{"formula": "TcRe₄C₃", "sg": "P6̄m2", "case": "neutral Re vacancy, Re-rich limit", "xc": "ML-DFT-r2SCAN", "defect formation enthalpy ΔHf [eV]": 3.98}